NiAl(110) on top of bixbyite-type In₂O₃(110)
functional: ML-r2SCAN+rVV10
remark: this method failed a lab check
work of separation: 1.86 J/m²

Ta(110) on Si-ended Mo3Si(110) (A15 structure)
functional: ML-r2SCAN+rVV10
remark: this method failed a lab check
work of separation: 4.60 J/m²

V(110) on top of TaB(111)
functional: ML-r2SCAN+rVV10
remark: this method failed a lab check
work of separation: 5.26 J/m²

Mo(110) on top of S-terminated Ti₂SC(0001)
functional: ML-r2SCAN+rVV10
remark: this method failed a lab check
work of separation: 3.22 J/m²

Cd(0001) on top of C54-type TiSi₂(001)
functional: ML-r2SCAN+rVV10
remark: this method failed a lab check
work of separation: 1.42 J/m²

Al₃Sc(111) on top of B-terminated W₂B(001)
functional: ML-r2SCAN+rVV10
remark: this method failed a lab check
work of separation: 3.27 J/m²

Sr(001) on top of Li₂O(110)
functional: ML-r2SCAN+rVV10
remark: this method failed a lab check
work of separation: 0.65 J/m²

Au(111) on top of HfSi(111)
functional: ML-r2SCAN+rVV10
remark: this method failed a lab check
work of separation: 2.67 J/m²

Ca(111) on CoSi(110) (FeSi structure)
functional: ML-r2SCAN+rVV10
remark: this method failed a lab check
work of separation: 2.37 J/m²

CuZn(110) on IrO2(100) (rutile structure)
functional: ML-r2SCAN+rVV10
remark: this method failed a lab check
work of separation: 2.70 J/m²

Sr(001) on SnO2(110) (rutile structure)
functional: ML-r2SCAN+rVV10
remark: this method failed a lab check
work of separation: 2.66 J/m²

Cd(0001) on top of Sc₂Si₂O₇(111)
functional: ML-r2SCAN+rVV10
remark: this method failed a lab check
work of separation: 0.45 J/m²

Co(0001) on ZrSi(210) (FeB structure)
functional: ML-r2SCAN+rVV10
remark: this method failed a lab check
work of separation: 3.51 J/m²

Al(001) on top of Zr-terminated SrZrO₃(101)
functional: ML-r2SCAN+rVV10
remark: this method failed a lab check
work of separation: 1.31 J/m²

Ni(111) on Li2CO3(001) (zabuyelite structure)
functional: ML-r2SCAN+rVV10
remark: this method failed a lab check
work of separation: 0.47 J/m²

Tl(0001) on top of NiSi(111)
functional: ML-r2SCAN+rVV10
remark: this method failed a lab check
work of separation: 1.47 J/m²

Bi(0001) on top of HfGeO₄(112)
functional: ML-r2SCAN+rVV10
remark: this method failed a lab check
work of separation: 0.67 J/m²

Ru(0001) on ZrSi(111) (FeB structure)
functional: ML-r2SCAN+rVV10
remark: this method failed a lab check
work of separation: 4.32 J/m²

In(101) on top of LaInO₃(100)
functional: ML-r2SCAN+rVV10
remark: this method failed a lab check
work of separation: 0.99 J/m²

Re(0001) on top of ScB₂(10−11)
functional: ML-r2SCAN+rVV10
remark: this method failed a lab check
work of separation: 3.99 J/m²

Ir(001) on top of Al-terminated Ti₂AlC(0001)
functional: ML-r2SCAN+rVV10
remark: this method failed a lab check
work of separation: 5.48 J/m²

TiN(001) on top of NiSi₂(110)
functional: ML-r2SCAN+rVV10
remark: this method failed a lab check
work of separation: 1.54 J/m²

Rh(001) on ZrN(001) (rock salt structure)
functional: ML-r2SCAN+rVV10
remark: this method failed a lab check
work of separation: 4.03 J/m²

Au(001) on AlN(11−20) (wurtzite structure)
functional: ML-r2SCAN+rVV10
remark: this method failed a lab check
work of separation: 1.54 J/m²